ML-r²SCAN+rVV10 gives the MgAg2SiTe4 (001) surface in Pmmn an IP of 5.17 eV. ML-r²SCAN+rVV10 gives the ZnThPo3 (001) surface in P1 an IP of 5.17 eV. ML-r2SCAN meta-GGA gives the (001) surface of SrLaCrRuO6 in P2/c an IP of 3.44 eV. ML-r²SCAN+rVV10 predicts that the Rb5GeP3 (011) surface in Pnma has an IP of 2.12 eV. ML-r2SCAN meta-GGA gives the (101) surface of AgPtMnTeO6 in P21 an IP of 5.51 eV. ML-r²SCAN+U gives the Mn4CaO5 (112) surface in I4/m an IP of 3.85 eV. ML-r2SCAN meta-GGA gives the HfNiO3 (001) surface in P2_1/c an IP of 5.90 eV. ML-r2SCAN meta-GGA predicts that the Y2Nd2CaO7 (001) surface in I4/mmm (remark: 4f levels left out) has an IP of 4.95 eV. ML-r²SCAN+rVV10 predicts that the Ga4GeSb2Te (103) surface in I-4 has an IP of 4.76 eV. ML-r2SCAN meta-GGA predicts that the MoY3N5 (310) surface in I4/mcm has an IP of 3.31 eV. ML-r2SCAN meta-GGA gives the Lu2Ca2NaAsSe4 (31-2) surface in C2/m an IP of 4.38 eV. ML-r²SCAN+rVV10 predicts that the (11-1) surface of TbNbO4 in P2/c (remark: 4f levels left out) has an IP of 7.23 eV. ML-r²SCAN+rVV10 gives the (001) surface of InSbS in Pnma an IP of 5.53 eV. ML-r2SCAN meta-GGA predicts that the BeBaHF3 (001) surface in Pnma has an IP of 6.43 eV. ML-r²SCAN+rVV10 predicts that the CdTlNaO3 (110) surface in Cm has an IP of 5.36 eV. ML-r2SCAN meta-GGA gives the Cs2GeP4O13 (21-31) surface in P-62c an IP of 6.43 eV. ML-r2SCAN meta-GGA gives the Cu3KS2 (001) surface in C2/m an IP of 1.70 eV. ML-r²SCAN+rVV10 gives the Pb10Ho2La3Na5S20 (010) surface in P1 (remark: 4f levels left out) an IP of 4.88 eV. ML-r2SCAN meta-GGA predicts that the IrSc2AsH12 (11-20) surface in R3m has an IP of 5.40 eV. ML-r2SCAN meta-GGA gives the (100) surface of GaBN2 in P21 an IP of 5.98 eV. ML-r2SCAN meta-GGA predicts that the CoFr3F5 (101) surface in I4/mcm has an IP of 4.00 eV. ML-r²SCAN+U predicts that the MoNdO3 (112) surface in P2_1/m (remark: 4f levels left out) has an IP of 4.28 eV. ML-r2SCAN meta-GGA gives the (10-4) surface of C8H9NO4S in P-1 an IP of 5.98 eV. ML-r2SCAN meta-GGA gives the (110) surface of Ca5Ba2O7 in Cmc21 an IP of 3.70 eV. ML-r²SCAN+rVV10 predicts that the BiRbTe2 (10-14) surface in R-3m has an IP of 4.72 eV. ML-r2SCAN meta-GGA predicts that the Os2Fe2Zn2O9 (10-12) surface in P-3c1 has an IP of 5.14 eV. ML-r²SCAN+rVV10 gives the (001) surface of ZrAl7BiTe7Ir8 in P21 an IP of 4.66 eV. ML-r²SCAN+rVV10 predicts that the InSCl (010) surface in Pmn2_1 has an IP of 7.67 eV. ML-r²SCAN+rVV10 gives the lanarkite-type dilead molybdate (11-1) surface an IP of 5.49 eV. ML-r2SCAN meta-GGA predicts that the (20-1) surface of Gd2O3 (gadolinium oxide) in C2/m has an IP of 6.13 eV. ML-r²SCAN+rVV10 predicts that the (101) surface of Ca12Ni6Mo2SO24 in I4/mmm has an IP of 4.00 eV. ML-r²SCAN+rVV10 gives the (210) surface of O6H14N4 in P213 an IP of 5.75 eV.